Compound	Space group	Functional	Predicted band gap [eV]
PuZnF6	P2_1/c	ML-hybrid DFT (HSE06)	3.7